Surrogate-model predictions

The Ag_Zr-Li_Hf pair in HfZrO4 [Pc] (an ordered alloy) was studied in estimated HSE06, where its equilibrium binding energy at the host's own trapped hole's level equals 1.05 eV.

Ag on Si's site next to O on Si's site in silicon was studied in surrogate HSE06, where its fixed-charge binding energy for Ag_Si(0) + O_Si(+1) → Ag_Si–O_Si(+1) equals 2.25 eV.

Copper replacing a hafnium atom paired with tungsten replacing a hafnium atom in HfO2 [Pca21] was studied in ML-predicted HSE06, where its binding energy with the Fermi level at mid-gap equals 1.55 eV.

Within ML-estimated HSE06, Mg in place of one Zn atom beside Ga at an In site in InGaZnO4 [P2/m] (an ordered alloy) is found to have an equilibrium binding energy at the conduction band's bottom of 0.01 eV.

Within ML-estimated r2SCAN, the +2 state of interstitial Nb atoms in SiC (4H) is found to have an activation energy for migration of 2.74 eV.

Within surrogate HSE06, interstitial Cr next to interstitial vanadium (V, which isn't a vacancy) in α-Al2O3 [R-3c] is found to have a binding energy of the complex (isolated defects minus complex) for (Cr_i-vanadium_i)^5+ from Cr_i^2+ + vanadium_i^3+ of -1.59 eV.

The 1NN complex of Hf at a site normally held by Zr with Mo on the Zr sublattice in monoclinic ZrO2 was studied in ML-predicted HSE06, where its binding energy associated with Hf_Zr(0) + Mo_Zr(+2) → Hf_Zr–Mo_Zr(+2) equals 0.03 eV.

Sn migration by the interstitial mechanism in Si2N2O [Cmc21] (orthorhombic, charge 0) was studied in estimated r2SCAN, where its hopping barrier for long-range diffusion equals 0.88 eV.